a-Ti30Se51S19 was studied in ML-r2SCAN meta-GGA (remark: a learned potential made the glass), where its static dielectric constant equals 22.1.
Within ML-r2SCAN meta-GGA, a crystalline W3TiN4/a-SiO2 gate stack (remark: a learned potential made the glass) is found to have a unrelaxed work of separation of 0.68 J/m².
Within ML-HSE06 + SOC, Al0.125In0.875As0.375Sb0.625/In0.6875Ga0.3125As0.5P0.5 on InP(110) (remark: this method failed a lab check) is found to have an electron barrier from the first layer into the second of -0.18 eV.
CaZrMo2Se2S5 (P-1) was studied in ML-r2SCAN+rVV10 (remark: without LO-TO splitting), where its highest zone-center phonon frequency equals 405 cm⁻¹.
the InP/InxGa1−xAs (x = 0.625) heterojunction (substrate: InAs(001)) was studied in ML-HSE06 + SOC (remark: this method failed a lab check), where its hole barrier from the first layer into the second equals -0.36 eV.
Within ML-r2SCAN+U, Na8 Ni1 O13 P4 Zn1 (C2) is found to have a mean electron effective mass of 11.5 electron masses.
Br12 K1 Pd1 Rb4 Sn2 Tl1 (P3m1) was studied in ML-r2SCAN+rVV10, where its hole mass equals 0.64 m_e.
Within ML-r2SCAN+rVV10, amorphous 80.2HfO2·18Y2O3·1.8Ta2O5 (remark: a learned potential made the glass) is found to have a formation energy of -3.77 eV/atom.
Cu(001) on top of polar orthorhombic hafnia-structured ZrO2(110) was studied in ML-r2SCAN+rVV10 (remark: this method failed a lab check), where its work of separation equals 1.40 J/m².
ordered Zn0.75Cd0.25Se0.125S0.875 (P-4m2) was studied in ML-r2SCAN meta-GGA, where its bulk modulus equals 71 GPa.
Within ML-r2SCAN meta-GGA, FrGdI4 (francium gadolinium iodide) (P2/m) is found to have a predicted band gap of 2.51 eV.
AgYCrF6 (silver yttrium chromium fluoride) (C2) (at 300 K) was studied in ML-r2SCAN+U, where its isotopically pure lattice thermal conductivity equals 1.02 W/(m K).
Within ML-r2SCAN meta-GGA, the (10-12) face of LaGa3O6 (lanthanum gallium oxide) (P63/mmc) is found to have an ionization potential of 6.15 eV.
Within ML-r2SCAN on a learned potential's paths, Os migration by the vacancy mechanism in Os (Im-3m) (path: the easiest) is found to have a migration barrier of 2.52 eV.
Within an ML model of the study of a defect (r2SCAN, against HSE06's band edges), a Se atom occupying an As lattice site (Se_As) in GaAs (gallium arsenide) (F-43m) (remark: further charges may be stable) is found to have a defect's formation energy in mid-gap, under the growth that favours it of 0.35 eV.
Within ML-r2SCAN meta-GGA, Rh at infinite dilution in Nb is found to have a heat of solution from its element of -1.41 eV.
Within ML-r2SCAN with HSE06's shift, amorphous 79HfO2·18.5WO3·2.6Al2O3 (remark: a learned potential made the glass; this method failed a lab check) is found to have a predicted Tauc gap of 4.19 eV.
Within an ML model of a learned potential, amorphous Ta66Si22La12 oxynitride with 40% N is found to have a density of 6.09 g/cm³.
Within ML-r2SCAN meta-GGA, the (110) face of La2NiAs (lanthanum nickel arsenide) (Cmcm) is found to have a surface energy of 0.83 J/m².
Within ML-r2SCAN+rVV10 with HSE06 band edges, 1L WSSe (Se side down) contacted by Al(110) (remark: this method failed a lab check) is found to have an electron barrier of 0.69 eV.
SrLaScS4 (strontium lanthanum scandium sulfide) (Pnma) was studied in an ML model of an optimally tuned hybrid with spin-orbit coupling, where its predicted band gap equals 2.81 eV.
Within ML-r2SCAN+rVV10, Ge1 Lu3 Te2 (Immm) is found to have a bulk modulus of 72 GPa.
A neutral Hf vacancy (V_Hf) in Hf4Zr2N5 (hafnium zirconium nitride) (Pm) (Hf-rich) was studied in ML-r2SCAN meta-GGA, where its formation energy equals 2.45 eV.
an amorphous SiO2/HfO2 stack with an oxide layer whose cations are 75% lutetium and 25% sodium was studied in ML-r2SCAN meta-GGA (remark: a learned potential made the glass; this method failed a lab check; the HfO2 is largely crystalline), where its threshold shift equals -0.691 V.
Within ML-HSE06, on the structure from r2SCAN+U, Ge2 Mn1 O7 Sn2 (P-421m) is found to have an electronic permittivity of 3.74.
Within ML-r2SCAN meta-GGA, the (100) surface of Cs2Sn2S3 (P213) is found to have an ionization potential of 3.86 eV.
Cu3 O16 Ra4 Sn2 Zr3 (P-1) was studied in ML-r2SCAN meta-GGA, where its hole mass equals 6.8 m_e.
Within ML-r2SCAN+rVV10, BaSi2As2S8 (P63) is found to have a predicted band gap of 2.70 eV.
Within ML-r2SCAN meta-GGA, KBaBiO4 (Fm-3m) is found to have a hole mass of 2.88 m_e.
hexagonal La(0001)/rhombohedral CsICl2(01-12), coincidence cell 2 was studied in ML-r2SCAN+rVV10 (remark: this method failed a lab check), where its work of separation equals 2.41 J/m².
K7Sc7VSbO19 (I-4m2) was studied in ML-HSE06 hybrid DFT, where its electronic permittivity equals 3.46.
Within ML-HSE06 hybrid DFT, B15 Ce4 Mg3 O41 Tl5 (P21/c) is found to have a predicted band gap of 2.83 eV.